Estimates for ideal, clean interfaces

Formula & Theory & Work of separation [J m-2] \\
\hline
orthorhombic Y$_{3}$Ge$_{4}$(001)/tetragonal TiGa$_{3}$(112) interface & ML-estimated r²SCAN+rVV10 & 2.06 \\